Estimates, from a fitted model

For each compound: ML-estimated volume per atom V₀ [Å³ per atom]; ML-estimated formation energy [eV/atom]; ML-estimated bulk modulus [GPa]; ML-estimated Debye temperature Θ_D [kelvin]
ErTe3C 28.4 -0.47 31.4 171
Ca3Zn1.9Cu0.1P2H4CO14 10.43 -2.29 76 466
Ba2Ca2Fe2Ga8O19 13.84 -2.45 106 395
Li3La9B8O27 12.31 -3.31 99 427
PrAs3O9 13.37 -2.00 82 387
Ho6Nb2Ge3O20 12.11 -3.19 163 452
Mg17Ga12 19.89 -0.17 52 317
Cd0.66Ca0.34O (space group Fm-3m) 13.35 -2.00 130 401
LiH4CrNO4 9.33 -1.31 33.1 435
BaLu2Zn7Cd2O13 13.37 -2.20 125 352
MgSiAg2Se4 (space group I-4) 24.4 -0.63 52 196
Fe2HgC4N4 16.63 0.27 35.8 241
AlBi2BrI4Te2 (space group C2/c) 37.3 -0.54 18.2 120
Er2Mg2GaAg3Se8 23.8 -1.15 52 209
RbBr2F 29.4 -1.44 13.3 137
TlVCu2S4 22.2 -0.63 33.1 219